Estimated by a model fitted to DFT

estimated HSE06 predicts that Ga_Al–La_Al in θ-alumina (remark: shallow levels aren't counted) has a transition level ε(2+/1+) measured from the VBM of 0.17 eV.